| compound | symmetry | theory | vibrational free energy (298 K) [meV/atom] |
|---|---|---|---|
| BO5ScSi | Pm | ML-DFT-r2SCAN | 87 |
| CuIn2LiS2Te2 | P1 | ML-r2SCAN+rVV10 | -30 |